Estimated by a model fitted to DFT

1. TaC (Fm-3m), Ag hopping via vacancies, rock-salt, on Ta's site, paired with a vacancy of Ta: surrogate r2SCAN diffusion barrier 4.37 eV
2. LaAlO3, N(i)^+1, rhombohedral: ML-estimated r2SCAN activation energy for migration 1.63 eV
3. GeO2, interstitial Co atoms in charge state +3, rutile: estimated HSE06 hopping barrier for long-range diffusion 1.99 eV
4. BeO (P63mc), Be-site Ge with an adjacent Be vacancy [0], wurtzite: ML-predicted HSE06 long-range migration barrier 2.69 eV
5. ZnTe (F-43m), As substituting Te and migrating via a Te vacancy [+1], zinc-blende: ML-estimated r2SCAN migration energy 1.62 eV
6. Al2O3, Mo(i) carrying total charge 0, θ-phase: estimated r2SCAN activation energy for migration 0.52 eV
7. GaP, interstitial Zr in charge state +1, zinc-blende: ML-predicted r2SCAN migration barrier 1.91 eV
8. WS2 (P63/mmc), Ta migration by the interstitial mechanism, bulk 2H, charge 0: ML-predicted r2SCAN long-range migration barrier 1.66 eV
9. zircon, ZrSiO4, Zn_int with charge +2: surrogate r2SCAN energy barrier for diffusion (excluding formation) 0.12 eV
10. CaF2, diffusing S interstitials carrying total charge 0, fluorite-type: estimated HSE06 long-range migration barrier 0.74 eV
11. 4H-SiC, vacancy-mediated K_C (V_C partner), q = -1: estimated HSE06 migration barrier 4.45 eV
12. SiO2, Br interstitial [-1], α-quartz: ML-r2SCAN energy barrier for diffusion (excluding formation) 0.25 eV
13. wurtzite GaN, 0 state of interstitial Nb: ML-predicted r2SCAN migration enthalpy 1.42 eV
14. NiSi2 (Fm-3m), Be_Ni + V_Ni complex, fluorite-type: estimated r2SCAN rate-limiting migration barrier 3.27 eV
15. YOF (R-3m), interstitially diffusing B with charge +1, rhombohedral: ML-estimated r2SCAN migration barrier 1.09 eV
16. ZnS, interstitially diffusing Co [+3], zinc-blende: surrogate r2SCAN migration barrier 1.09 eV
17. In2O3, interstitial Ta atoms, q = +1, bixbyite: surrogate HSE06 energy barrier for diffusion (excluding formation) 1.83 eV
18. NiSi (Pnma), Mo on the Si site paired with a Si vacancy, orthorhombic: ML-estimated r2SCAN migration energy 1.75 eV
19. monoclinic HfO2 (P21/c, no. 14), interstitial vanadium diffusion, q = 0: surrogate DFT-r2SCAN migration barrier 2.61 eV
20. zinc-blende GaAs, Sr in interstitial configuration with charge +2: ML-estimated HSE06 long-range migration barrier 1.46 eV
21. ZrO2, Cl_O with a neighbouring V_O in the +1 charge state, tetragonal: surrogate r2SCAN rate-limiting migration barrier 2.57 eV
22. SnO, C on interstitial sites in the +2 charge state, tetragonal: ML-predicted r2SCAN long-range migration barrier 1.05 eV
23. GaSb (F-43m), La(i)^+3, zinc-blende: surrogate r2SCAN migration enthalpy 1.49 eV
24. Ge (Fd-3m), Ba migration by the interstitial mechanism, diamond-cubic, charge +2: estimated r2SCAN long-range migration barrier 1.38 eV
25. MgO (Fm-3m), -2 state of the C interstitial, rock-salt: surrogate r2SCAN migration barrier 2.09 eV
26. rutile SnO2, mobile interstitial Sr carrying total charge +2: ML-predicted r2SCAN diffusion barrier 0.6 eV
27. LiTaO3 (R3c), Fe_int carrying total charge +3, rhombohedral: surrogate r2SCAN migration enthalpy 1.91 eV
28. orthorhombic Si2N2O, P in interstitial configuration in charge state +3: estimated HSE06 energy barrier for diffusion (excluding formation) 1.38 eV
29. C54 TiSi2, H_Ti with a neighbouring V_Ti: ML-r2SCAN migration barrier 2.38 eV
30. ZnSe, interstitial Re atom in the -1 charge state, zinc-blende: surrogate r2SCAN activation energy for migration 0.97 eV
31. tetragonal SrTiO3, Se(i) with charge -2: estimated r2SCAN long-range migration barrier 1.52 eV
32. cubic BN, Cd(i)(+2): estimated r2SCAN activation energy for migration 1.65 eV